Predictions of a model fitted to DFT for materials that may not exist (not simulated directly).

We ran ML-r²SCAN+rVV10 on a stack of two LiS monolayers (remark: this method failed a lab check) and found that its energy per unit area required to separate the layers is 0.28 J/m2.
When a stack of two Nb3TeBr7 monolayers is calculated with ML-r²SCAN+rVV10 (remark: this method failed a lab check), the energy per unit area required to separate the layers is 0.25 J/m2.
We ran ML-r²SCAN+rVV10 on a stack of two InGeSe3 monolayers (remark: this method failed a lab check) and found that its energy per unit area required to separate the layers is 0.26 J/m2.
We ran ML-r²SCAN+rVV10 on a stack of two MnAs2Se4 monolayers (remark: this method failed a lab check) and found that its energy per unit area required to separate the layers is 0.31 J/m2.
We ran ML-r²SCAN+rVV10 on a stack of two Ni2SbTe2 monolayers (remark: this method failed a lab check) and found that its energy per unit area required to separate the layers is 0.42 J/m2.
We ran ML-r²SCAN+rVV10 on bilayer ZnTeO3(H2O) (remark: this method failed a lab check) and found that its energy per unit area required to separate the layers is 0.38 J/m2.
When a stack of two HfTeSe monolayers is calculated with ML-r²SCAN+rVV10 (remark: this method failed a lab check), the energy per unit area required to separate the layers is 0.29 J/m2.
We ran ML-r²SCAN+rVV10 on a stack of two Ta2AgF12 monolayers (remark: this method failed a lab check) and found that its energy per unit area required to separate the layers is 0.26 J/m2.
When a stack of two MoMgTeO6 monolayers is calculated with ML-r²SCAN+rVV10 (remark: this method failed a lab check), the energy per unit area required to separate the layers is 0.51 J/m2.
We ran ML-r²SCAN+rVV10 on a stack of two Nb2CuS4 monolayers (remark: this method failed a lab check) and found that its energy per unit area required to separate the layers is 0.40 J/m2.
When a stack of two MgThBr6 monolayers is calculated with ML-r²SCAN+rVV10 (remark: this method failed a lab check), the energy per unit area required to separate the layers is 0.28 J/m2.
When bilayer MoZnSeO6 is calculated with ML-r²SCAN+rVV10 (remark: this method failed a lab check), the energy per unit area required to separate the layers is 0.50 J/m2.
When a stack of two TaPd2Te3 monolayers is calculated with ML-r²SCAN+rVV10 (remark: this method failed a lab check), the energy per unit area required to separate the layers is 0.37 J/m2.
We ran ML-r²SCAN+rVV10 on a stack of two CrSeCl monolayers (remark: this method failed a lab check) and found that its energy per unit area required to separate the layers is 0.24 J/m2.
When a stack of two MoCd2S4 monolayers is calculated with ML-r²SCAN+rVV10 (remark: this method failed a lab check), the energy per unit area required to separate the layers is 0.35 J/m2.
We ran ML-r²SCAN+rVV10 on a stack of two MgCo2S4 monolayers (remark: this method failed a lab check) and found that its energy per unit area required to separate the layers is 0.40 J/m2.